Surrogate-model predictions

formula; space group; case; functional; remark; result
polar orthorhombic hafnium(IV) oxide; -; diffusion of interstitial arsenic, neutral charge state; ML-predicted HSE; -; migration barrier 1.11 eV
4H-SiC; P63mc; Cl on C's site next to interstitial Li; ML-estimated HSE; -; association energy (neutral defects, positive means attraction) 1.8 eV
alpha-aluminum(III) oxide; -; copper–fluorine defect pair (Cu_i–F_i); surrogate HSE; shallow levels aren't counted; (3+/2+) CTL above the VBM 0.31 eV